Machine-learning estimates, not calculations

{"compound": "cubic Nb3Pt(110)/CsCl-type YAg(110) junction", "method": "ML-estimated r²SCAN+rVV10", "work of separation [J m-2]": 3.5}